ML estimates for known or invented materials (not calculations):

With ML-r2SCAN+rVV10, we obtain for C32H30N4O4 in P-1 an effective mass of electrons of 6.6 mₑ. With ML-r2SCAN+rVV10, we obtain for triclinic C10H14S3O8W in P-1 an effective mass of electrons of 7.2 mₑ. With ML-r2SCAN+rVV10, we obtain for orthorhombic ZnIn2NF5 in Pmn21 an effective mass of electrons of 0.34 mₑ. With ML-r2SCAN+U, we obtain for Ba3Ti2VO8 in P42/m an effective mass of electrons of 1.46 mₑ. With ML-r2SCAN+U, we obtain for trigonal RbNaUCl6 in P-31c an effective mass of electrons of 43 mₑ. Calculations on monoclinic Li12Y2Zr10GeO32 in C2 with ML-r²SCAN yield an effective mass of electrons of 5.2 mₑ. With ML-r2SCAN+U, we obtain for triclinic BaV13O18 in P1 an effective mass of electrons of 17.0 mₑ. With ML-r2SCAN+rVV10, we obtain for monoclinic C8H7TeO3 in C2/c an effective mass of electrons of 3.6 mₑ. With ML-r2SCAN+rVV10, we obtain for rhombohedral Sr6SbAs3 in R3 an effective mass of electrons of 0.237 mₑ. Calculations on triclinic C22H26N4O4 in P-1 with ML-r2SCAN+rVV10 yield an effective mass of electrons of 6.1 mₑ. With ML-r2SCAN+rVV10, we obtain for monoclinic Tl3PaGe2Te6 in C2/m an effective mass of electrons of 10.9 mₑ. With ML-r2SCAN+rVV10, we obtain for Sn14H18O3 in P1 an effective mass of electrons of 0.72 mₑ. With ML-r2SCAN+rVV10, we obtain for monoclinic Cs2NaBiBr6 in P21/c an effective mass of electrons of 0.88 mₑ. With ML-r2SCAN+rVV10, we obtain for monoclinic Cs2KPaPo4 in P2/m an effective mass of electrons of 6.6 mₑ. With ML-r2SCAN+rVV10, we obtain for triclinic C4H12N6O3 in P-1 an effective mass of electrons of 7.9 mₑ. Calculations on triclinic C10H13ClN6O3 in P-1 with ML-r2SCAN+rVV10 yield an effective mass of electrons of 7.7 mₑ. Calculations on C12H8F12I2N2 in P-1 with ML-r2SCAN+rVV10 yield an effective mass of electrons of 5.3 mₑ. Calculations on monoclinic ZnTaO4 in P21 with ML-r2SCAN+rVV10 yield an effective mass of electrons of 3.6 mₑ. With ML-r2SCAN+U+rVV10, we obtain for monoclinic MgMn2I6 in C2/m an effective mass of electrons of 1.17 mₑ. With ML-r²SCAN, we obtain for Ba3SiGeB6O16 in P-1 an effective mass of electrons of 0.70 mₑ. Calculations on Hf7SnO16 in P2 with ML-r²SCAN yield an effective mass of electrons of 1.59 mₑ. With ML-r²SCAN, we obtain for cubic Lu2Pd2O7 in Fd-3m an effective mass of electrons of 1.11 mₑ. Calculations on C7H12Li2O11S in P-1 with ML-r²SCAN yield an effective mass of electrons of 7.4 mₑ. With ML-r2SCAN+U, we obtain for orthorhombic AcBiMn2O6 in Pmc21 an effective mass of electrons of 0.97 mₑ.